Values estimated by a neural network for materials that may not exist (not calculations)

| crystal | symmetry | method | m_e* [m_0] |
|---|---|---|---|
| FeSr3Ge5O14 | C2, No. 5 | ML-r2SCAN+U | 0.4 |